ML estimates for real and hypothetical materials.

## NpW intermetallic (Fm-3m, No. 225), W vacancy (V_W) diffusion, path: the easiest
ML-r2SCAN on a learned potential's paths results
activation energy for migration: 2.0 eV

## calcium magnesium oxide (Ca2Mg3O8) (C2/m, No. 12)
ML-r2SCAN+U results
effective hole mass: 4 mₑ

## MoCoPt intermetallic (Cmcm, No. 63)
ML-DFT-r2SCAN results
bulk modulus K: 247 GPa

## amorphous Nb0.73Si0.2Ti0.07O1.63N0.49
ML-r2SCAN with HSE06's shift results
remark: a learned potential made the glass; this method failed a lab check
estimated optical band gap Eg from the Tauc plot: 3.4 eV

## amorphous La2O3-TiO2-ZrO2-SrO (molar ratio 41.8:27:24.1:7.1)
ML-r2SCAN+rVV10 results
remark: a learned potential made the glass
volumetric mass density: 5.7 g/cm³

## chromium germanide (Cr3Ge) (Cmcm, No. 63), (221) surface
ML-DFT-r2SCAN results
surface energy per unit area: 1.6 J/m²

## vanadium tungsten oxide (V2W2O11) (R-3m, No. 166), paired V-on-W and W-on-V antisites, charge: 0
ML-r2SCAN+rVV10 results
defect formation energy E_form of a closely spaced antisite pair: 0.7 eV

## cobalt aluminide (111)/SrPd5(10-10)
ML-r2SCAN+rVV10 results
remark: this method failed a lab check
work of separation W_sep: 4.2 J/m²

## W3La/alumina interface
ML-DFT-r2SCAN results
remark: a learned potential made the glass; this method failed a lab check
Φm,eff: 3.4 eV

## amorphous Ti0.9Hf0.1O1.5N0.33
ML-DFT-r2SCAN results
remark: a learned potential made the glass
static dielectric constant: 33

## Sr2MgTeO6 (P21/c, No. 14)
ML-r2SCAN+rVV10 results
estimated band gap: 3.7 eV

## radium praseodymium indium selenide (Ra2PrInSe5) (Cmc21, No. 36)
ML-r2SCAN+rVV10 results
bulk modulus K: 39 GPa

## barium titanium zinc oxide (Ba5Ti6ZnO18) (P21/c, No. 14)
ML-DFT-HSE06 results
estimated band gap: 4.3 eV

## Pt3MoO (Cmcm), (130) surface
ML-DFT-r2SCAN results
surface energy per unit area: 1.3 J/m²

## magnesium iridium silicide (Mg3Ir4Si) (I4/mmm, No. 139)
ML-DFT-r2SCAN results
estimated band gap: 0.0 eV

## Hf3ZrTi3Ge9C12N4 (R3m, No. 160), neutral N vacancy (VN), nitrogen chemical potential at its upper limit
ML-DFT-r2SCAN results
defect formation energy: 2.9 eV

## zinc osmium germanide (Zn11OsGe4) (P1, No. 1), (100) surface
ML-RPBE results
RPBE adsorption energy of N: 0.7 eV

## antimony(0001) deposited on barium telluride (100)
ML-r2SCAN+rVV10 with HSE06 band edges results
remark: this method failed a lab check
electron barrier height: 1.3 eV

## Cs2RbZn2Br9 (P63/m)
ML-r2SCAN+U+rVV10 results
effective hole mass: 4 mₑ

## Sr3MgNb2O9 (P21/c), (101) surface
ML-DFT-r2SCAN results
ionisation energy: 5.0 eV

## amorphous Pt45Ni34Mo21
ML-DFT-r2SCAN results
remark: a learned potential made the glass; the modulus is about 15% above a fully relaxed glass's
Young's modulus of elasticity: 139 GPa

## potassium tantalum thallium oxide (K3Ta2Tl3O8) (Pmmn, No. 59), (102) surface, from the bulk band edges
ML-DFT-HSE06 results
ionisation energy: 4.9 eV

## CaSn0.25Zr0.75O3/lanthanum scandate, coherently strained to (001)-oriented GdScO3
an ML model of a dielectric-dependent hybrid with spin–orbit coupling results
remark: this method failed a lab check
valence-band edge of CaZr0.75Sn0.25O3 above that of LaScO3: -0.7 eV

## sodium fluoride (100) deposited on boron arsenide (110)
ML-r2SCAN+rVV10 with HSE06 band edges results
valence-band edge of NaF above that of BAs: -3.0 eV